Surrogate-model predictions for real and hypothetical materials (not first-principles results)

Crystal	Method	Remark	Work of separation [J/m²]
β-MoTe₂(001)/orthorhombic V₃B₄(110) stack, fit 4	ML-r²SCAN+rVV10	this method failed a lab check	1.11
hexagonal PbI₂(0001) [4H polytype]/tetragonal CuGaSe₂(110) stack	ML-r²SCAN+rVV10	this method failed a lab check	0.18
orthorhombic Sr₃Sn₂O₇(001)/trigonal HfS₂(0001) stack	ML-r²SCAN+rVV10	this method failed a lab check	0.40
orthorhombic Y₃Ge₄(001)/hexagonal C(0001) stack	ML-r²SCAN+rVV10	this method failed a lab check	0.66
orthorhombic Sb₂S₃(100)/hexagonal SrCuAs(0001) stack, fit 3	ML-r²SCAN+rVV10	this method failed a lab check	1.00
hexagonal WS₂(0001)/antifluorite Na₂O(111) stack	ML-r²SCAN+rVV10	this method failed a lab check	0.33
orthorhombic CuSbS₂(001)/tetragonal Sr₄As₂O(001) stack	ML-r²SCAN+rVV10	this method failed a lab check	0.90
hexagonal Hf₅Si₃(101̄0)/rhombohedral MoS₂(0001) stack	ML-r²SCAN+rVV10	this method failed a lab check	2.05